Every entry in this file is a machine-learned estimate of what the listed functional would return, not a calculated or measured result. Some random noise has been added.

What does surrogate r²SCAN+rVV10 give for the interfacial work of separation of Ag(111) on NiSi₂(111) with 14.0 atoms of fluorine per square nanometre between them (remark: this method has passed no lab check, and failed one on pairs that react)? 0.6 J m-2.
Method: surrogate r²SCAN+rVV10; property: film-substrate work of separation (including relaxation, with the impurity remaining on the surface where it is more stable); structure: Pb(001) bonded to TaSi₂(112̄1) with 6.1e14 atoms/cm² of fluorine in between (remark: this method has passed no lab check, and failed one on pairs that react); value: 0.73 J m-2.
In surrogate r²SCAN, the relaxed film-substrate work of separation associated with ZrN(001) covered first with hydrogen at 0.60 monolayer coverage and then with Ag(111) (remark: not checked against measurements) is about 1.1 J m-2.
Question: For Cr(110) on N-ended Ti₃AlN(001) with magnesium at a coverage of 0.81 ML between them (remark: this method has passed no lab check, and failed one on pairs that react), what is the relaxed adhesion energy (work per area to split the interface, minimized over which surface keeps the impurity) in surrogate r²SCAN+rVV10? Answer: about 1.76 J m-2.
Using surrogate r²SCAN+rVV10, we find that the relaxed separation energy per unit area for the Sr(001)/Ti-ended TiB₂(0001) junction incorporating silicon at a dose of 5.4e14 cm^-2 (remark: this method has passed no lab check, and failed one on pairs that react) is 2.39 J m-2.
The surrogate r²SCAN+rVV10 work of separation (relaxed separated slabs minus the joined interface, per unit area, with the impurity on its preferred side) for the La(001)/Hf-ended SrHfO₃(101) boundary decorated with 5.3 carbon atoms per square nanometre (remark: this method failed a lab check: a work of adhesion's change between two substrates) is about 1.8 J m-2.
With surrogate r²SCAN+rVV10, the relaxed interfacial work of separation for the interface between Ti(0001) and Sr-ended SrHfO₃(010) containing 3.0e14 atoms/cm² of sulfur (remark: this method failed a lab check: a work of adhesion's change between two substrates) is about 1.5 J m-2.
What does surrogate r²SCAN give for the work of separation of the interface between Ag(111) and baddeleyite-structured HfO₂(001) containing 6.3 atoms/nm² of oxygen (remark: not checked against measurements)? 1.2 J m-2.
Result for a layer of Cu(111) on a substrate of NiSi(011) with 1.2e15 atoms/cm² of sulfur sandwiched between them (remark: this method has passed no lab check, and failed one on pairs that react), surrogate r²SCAN+rVV10 level, relaxed work of separation (cost per unit area of detaching the film, with the impurity on the more favourable face): 1.47 J m-2.
Going by surrogate r²SCAN+rVV10, the film-substrate work of separation (including relaxation, with the impurity remaining on the surface where it is more stable) for Cu(111) deposited over a sheet density of 1.1e15 silicon atoms per cm² on ε-TaN-structured TaN(112̄0) (remark: this method has passed no lab check, and failed one on pairs that react) should be 1.94 J m-2.
We consider Ru(0001)/β-silicon nitride-structured Si₃N₄(101̄0) with an amount of fluorine equivalent to 2/3 ML between film and substrate (remark: not checked against measurements), for which the surrogate r²SCAN relaxed work of separation (cost per unit area of detaching the film, with the impurity on the more favourable face) is 1.2 J m-2.
For the work of adhesion (energy per area to part the interface into relaxed surfaces, leaving the impurity where the energy is lower) of TiN(001) on YTaO₄(010) with a sheet density of 8.7e14 chromium atoms per cm² trapped beneath the film (remark: this method failed a lab check: a work of adhesion's change between two substrates), surrogate r²SCAN+rVV10 yields 1.34 J m-2.
For an overlayer of In(101) on Nb-ended NbB₂(0001) with 5.3 atoms of carbon per square nanometre at the buried interface (remark: not checked against measurements), surrogate r²SCAN gives the film-substrate work of separation (including relaxation, with the impurity remaining on the surface where it is more stable) as 1.9 J m-2.
Within surrogate r²SCAN, the interfacial work of separation for Sb(0001) on Si-ended W₅Si₃(110) with nitrogen at 11.2 atoms per nm² where the two meet (remark: not checked against measurements) comes to 0.2 J m-2.
The short answer is that the surrogate r²SCAN work of separation after relaxation for the interface between Ag(001) and Ta-ended Ta₂AlC(0001) containing nitrogen at a coverage of 0.82 ML (remark: not checked against measurements) is about 1.0 J m-2.
As for the Pd(001)/polar orthorhombic hafnia-structured ZrO₂(110) stack with 8.1 atoms of oxygen per square nanometre between the layers (remark: this method failed a lab check: a work of adhesion's change between two substrates), the relaxed separation work with surrogate r²SCAN+rVV10 comes out at about 1.44 J m-2.
Entry for Na(110) deposited over an amount of aluminum equivalent to 1.25 ML on baddeleyite-structured ZrO₂(111) (remark: not checked against measurements): surrogate r²SCAN work of adhesion (energy per area to part the interface into relaxed surfaces, leaving the impurity where the energy is lower) = about 0.9 J m-2.
If surrogate r²SCAN+rVV10 is used for an overlayer of Mg(0001) on TiC(001) with 13.6 atoms of oxygen per square nanometre at the buried interface (remark: this method has passed no lab check, and failed one on pairs that react), the resulting film-substrate work of separation (including relaxation, with the impurity remaining on the surface where it is more stable) is about 0.4 J m-2.
